Estimated by a model fitted to DFT

[ML-predicted HSE06] quartz (SiO2) (space group #154), pair made of Si-site Hf and Si-site B (Hf_Si–B_Si) (remark: shallow levels aren't counted): (+1/0) donor level above the valence band = 0.33 eV